# A fitted model's guesses for possibly hypothetical materials (not first-principles results)

With ML-r2SCAN, we obtain for the (10-14) surface plane of Ba2NBr in R-3m an IP of 2.68 eV.